Properties predicted by machine learning for real and hypothetical materials (not calculations)

Within ML-r2SCAN+U and HSE06, CaCo2V2O8 in I4_1/acd, No. 142 is found to have an electronic permittivity of 4.28.